Students should remember that the Sr-Yb compound SrYb2 has an ML-estimated shear modulus of 16 GPa.